Surrogate-model predictions

ML-HSE06 run on HfZrO4 [Pc], V_O vacancy beside a Zn_Hf substitution, an ordered alloy finished: energy lowering upon pairing, Zn_Hf(-2) + v_O(-2) → Zn_Hf–v_O(-4) = 0.71 eV
surrogate HSE06 run on beta-Si3N4, V_N-K_i pair finished: binding energy (positive if they attract) (v_N(-1) + K_i(-1) → v_N–K_i(-2)) = 2.98 eV